Crystal, Space group, System, Method, Adsorption energy of CH3 by r2SCAN [eV]
Al₂TeSe₂, "R3̄m, no. 166", (011̄2)-oriented surface, ML-r2SCAN, 0.6